Machine-learning estimates, not calculations

Crystal & Symmetry & Case & Functional & Remark & Result \\
\hline
HfSiO4 & I41/amd & Cu on Hf's site next to Re on Hf's site & surrogate HSE06 hybrid DFT & shallow levels aren't counted & double donor level (+2/+1) above Ev 1.18 eV \\
InGaZnO4 & P2/m, #10 & K-Ti pair (KGa–TiGa), compositionally ordered alloy & estimated HSE06 hybrid DFT & shallow levels aren't counted & acceptor level (0/−1) above Ev 0.94 eV \\
alpha-quartz SiO2 & - & Ba-C pair (BaSi–CO) & ML-estimated HSE06 hybrid DFT & shallow levels aren't counted & double acceptor level (−1/−2) above Ev 5.91 eV \\
zircon-type ZrSiO4 & - & Sn-vacancy pair (SnSi–VO) & ML-HSE06 hybrid DFT & shallow levels aren't counted & double acceptor level (−1/−2) above Ev 5.66 eV \\